According to ML-r2SCAN with HSE06 band edges, Y2C on Si(110) (remark: this method failed a lab check) has an n-type barrier height of 0.4 eV. At the ML-HSE06 + SOC level, CdTe/Zn0.25Mg0.75Te on Hg0.3125Mg0.6875Te(001) (remark: this method failed a lab check) shows a ΔE_v (first layer relative to the second layer) of 0.5 eV. According to ML-DFT-r2SCAN, NbPt2 on a cadmium sulfide (0001) substrate has an interfacial energy of 1.1 J/m2. According to ML-r2SCAN+D4, the (102) face of BiNiZr3 (P21/m) has a vacuum work function of 3.8 eV.